amorphous Hf66Nb34 oxide by ML-r2SCAN with HSE06's shift (remark: a learned potential made the glass; this method failed a lab check) => index of refraction at 633 nm 2.143
Sr14Ag7IrPd21Rh28 (P-4m2) by ML-DFT (r2SCAN) => rms band velocity at the Fermi level 2.89 ×10⁵ m/s